Surrogate-model predictions

[estimated HSE06] rhombohedral LaAlO3 (space group R-3c), single Ca atom replacing La and N at an interstitial site on neighbouring sites: binding energy of the complex formed via Ca_La(-1) + N_i(0) → Ca_La–N_i(-1) = 0.25 eV
[ML-predicted HSE06] β-Si3N4, Ga_Si-O_N pair: binding energy (positive if they attract) (Fermi level at mid-gap) = 1.26 eV
[surrogate HSE06] silicon, Bi_Si-Cl_Si complex: fixed-charge binding energy for Bi_Si(+1) + Cl_Si(+1) → Bi_Si–Cl_Si(+2) = 0.86 eV
[ML-estimated HSE06] m-HfO2, nearest-neighbour configuration of Nb occupying one Hf site and interstitial Cu: binding energy (positive if they attract) (between neutral defects) = 1.23 eV
[estimated HSE06] alpha-Al2O3 (space group R-3c), substitutional Sn on the Al site with an interstitial Li atom as its nearest neighbour: charge-conserving binding energy for Sn_Al(+1) + Li_i(+1) → Sn_Al–Li_i(+2) = -0.36 eV
[ML-predicted HSE06] rutile GeO2 (space group P42/mnm), C on O's site next to a vacancy of O: fixed-charge binding energy (q = -2) = 0.83 eV
[ML-HSE06] wurtzite ZnO, silver atom occupying a zinc site paired with substitutional carbon on the oxygen sublattice: binding energy (positive if they attract) (between neutral defects) = 1.11 eV
[estimated HSE06] ceria (CeO2) (space group Fm-3m), Sr-on-Ce substitution adjacent to Sr occupying one Ce site: stabilization energy of the pair in Sr_Ce(-2) + Sr_Ce(0) → Sr_Ce–Sr_Ce(-2) = 0.76 eV
[ML-HSE06] 4H-SiC (space group P63mc), complex of a Be atom at an interstitial site and a F_i interstitial: complex binding energy, Be_i(0) + F_i(-1) → Be_i–F_i(-1) = 0.61 eV
[ML-HSE06] wurtzite AlN, Mg-on-Al substitution next to Li at an interstitial site: binding energy of the 0 complex = 0.81 eV
[estimated HSE06] bulk 2H-MoS2, C occupying one Mo site adjacent to Na at an interstitial site: energy released by the reaction C_Mo(-1) + Na_i(+1) → C_Mo–Na_i(0) = 0.83 eV
[ML-predicted HSE06] ZB InP, nearest-neighbor pair of phosphorus in place of one indium atom and a Mo_In substitution: binding energy for E_F pinned at mid-gap = -0.07 eV